Formula, Space group, Case, Theory, Remark, Result
CrFeB8, No. 10, -, ML-r2SCAN meta-GGA, without LO-TO splitting, highest zone-center phonon 982 cm⁻¹
"CrRh on a-ZrO2, with 4.5 O/nm² at the interface", -, -, ML-r2SCAN meta-GGA, a learned potential made the glass, unrelaxed work of separation 2.83 J/m²
amorphous Mg43Al43Sb14 oxide, -, -, ML-HSE06 hybrid DFT, a learned potential made the glass, estimated gap with tail states 4.42 eV
"AuTi on a-Al2O3, with 7 O/nm² at the interface", -, -, ML-r2SCAN meta-GGA, a learned potential made the glass, unrelaxed work of separation 3.00 J/m²
amorphous Ta2O5-ZrO2-La2O3 (molar ratio 35.9:59.2:4.9), -, -, ML-r²SCAN+rVV10, a learned potential made the glass, formation energy -3.35 eV/atom
AsO2F, No. 62, -, ML-r²SCAN+rVV10, without LO-TO splitting, highest zone-center phonon 970 cm⁻¹
Sr2MnHfO6, No. 14, -, ML-r²SCAN+U and HSE06, -, static dielectric constant 25.0
Sc2Ni7, R-3m, (01-15) surface, ML-RPBE, -, adsorption energy of N by RPBE -0.92 eV